# Properties predicted by machine learning for known or invented materials

[ML-r²SCAN] TaMn5 (F-43m): V/N = 14 A^3/atom
[ML-r²SCAN] Sc3Ni2P3 (Cmcm): largest principal value of ω_p = 2.9 eV
[ML-r2SCAN+rVV10] rhombohedral Bi4Se3 (0001)/pyrite-type PdAs2 (111): contact potential V_c = -0.2 eV
[ML-r²SCAN] Hf2MoSb (P4/mmm): estimated fundamental gap including spin–orbit effects = 0.0 eV
[ML-r²SCAN] V21InTeO7 (P4bm): energy change from FM to the most stable non-FM ordering = -13 meV per magnetic atom
[ML-r²SCAN] CaScAg6 (C2/m): elastic constant C33 = 117 GPa
[ML-r²SCAN] PtPdGa6 (C2/m): ε_2^inter(1.25 eV) = 32
[ML-r2SCAN shifted to the HSE06 gap] NaAlO2 (Pbca): long-wavelength Δn = 0.004
[ML-r²SCAN] CuTiS2 (P6_3/mmc) (remark: probably metallic, and in good metals electrons carry most of the heat): minimum phonon thermal conductivity = 1.0 W m-1 K-1
[ML-r²SCAN] SrMg2Se3 (Immm): elastic constant C66 = 31 GPa
[ML-r²SCAN] Zn9Cu2Ag2RuPt5 (Cm): ε_2^inter(1.5 eV) = 26
[ML-r2SCAN+SOC] C15Na11NO3 (Cm): magnitude of the valence-band spin splitting = 0.0 meV
[ML-r2SCAN+rVV10] trigonal Sb2Te (0001)/tetragonal CaO2 (001): shortest nearest-neighbor distance across the interface = 3.0 Å
[ML-r2SCAN+U] Ca4Mn2AlReO12 (P1): molecular-field ordering temperature = 147 K
[ML-r²SCAN] PdAgZn6 (Fm-3m): reflectance at a wavelength of 550 nm = 70 %
[ML-r²SCAN] Fe12TeC2Se3N4 (P3): DOS at E_F = 0.32 per eV per atom